CaF2 (Pnma), N in an interstitial position | ML-r2SCAN, against HSE06's band edges | deepest defect energy level (above the VBM or below the CBM, whichever is closer): 4.18 eV
La3BiN (Cmcm) | ML-r²SCAN | V/N: 28.1 Å^3/atom